Machine-learning estimates, not calculations

According to surrogate r2SCAN+rVV10, a film of InTe (111) (Fm-3m) on NiSb (10-11) (P6_3/mmc) has a work per unit area to separate the interface into two free surfaces of 1.58 J/m2. According to surrogate r2SCAN+rVV10, a film of CoSi (111) (P2_13) on TiS2 (0001) (P-3m1) (remark: this method failed a lab check: work of separation) has a work per unit area to separate the interface into two free surfaces of 2.22 J/m2. At the surrogate r2SCAN+rVV10 level, Fm-3m TaN(100) on Pnma SnS(100) (remark: this method failed a lab check: work of separation) shows a work per unit area to separate the interface into two free surfaces of 0.74 J/m2. At the surrogate r2SCAN+rVV10 level, Pm-3m CuAu3(111) on Cmc21 Ge2ON2(100) (remark: this method failed a lab check: work of separation) shows a work per unit area to separate the interface into two free surfaces of 2.24 J/m2. According to surrogate r2SCAN+rVV10, a film of In (001) (I4/mmm) on LuTaO4 (11-1) (P2/c) (remark: this method failed a lab check: work of separation) has a work per unit area to separate the interface into two free surfaces of 0.38 J/m2. At the surrogate r2SCAN+rVV10 level, a film of WC (11-20) (P-6m2) on TiAlN2 (110) (P4/mmm) [rock salt (100)] shows a work per unit area to separate the interface into two free surfaces of 2.53 J/m2. At the surrogate r2SCAN+rVV10 level, a film of Ni3C (01-12) (R-3c) on TiRu (100) (Pm-3m) shows a work per unit area to separate the interface into two free surfaces of 5 J/m2. According to surrogate r2SCAN+rVV10, a film of Pd7Se4 (110) (P2_12_12) on Ru4Si3 (001) (Pnma) has a work per unit area to separate the interface into two free surfaces of 3.1 J/m2.